Machine-learning estimates, not calculations

* Si-ended Mo<sub>5</sub>Si<sub>3</sub>(110)/Ca(111) interface: ML-estimated r2SCAN+rVV10 (remark: this method has passed no lab check, and failed one on pairs that react) W<sub>sep</sub> 2.25 J/m^2
* film of HoTl(110) (Pm-3m) on Ir<sub>2</sub>Si(100) (Pnma): ML-estimated r2SCAN+rVV10 W<sub>sep</sub> 3.93 J/m^2
* P63/mmc Zr(10-10) on Pm-3m VRh3(100): ML-estimated r2SCAN+rVV10 W<sub>sep</sub> 5.08 J/m^2
* film of NbAu<sub>2</sub>(10-10) (P6/mmm) on Pt<sub>3</sub>Ge(112) (I4/mcm): ML-estimated r2SCAN+rVV10 W<sub>sep</sub> 4.68 J/m^2
* film of TiW(111) (Fd-3m) [bcc (111)] on Au(111) (Fm-3m): ML-estimated r2SCAN+rVV10 W<sub>sep</sub> 3.94 J/m^2
* Pm-3m YB6(111) on P42/mnm MoO2(101): ML-estimated r2SCAN+rVV10 W<sub>sep</sub> 2.58 J/m^2
* P63/mmc TiSe(10-10) on P-3m1 Pr2O3(0001): ML-estimated r2SCAN+rVV10 (remark: this method failed a lab check: work of separation) W<sub>sep</sub> 0.88 J/m^2
* film of LuMg(111) (Pm-3m) on Mg(0001) (P6<sub>3</sub>/mmc): ML-estimated r2SCAN+rVV10 W<sub>sep</sub> 1.65 J/m^2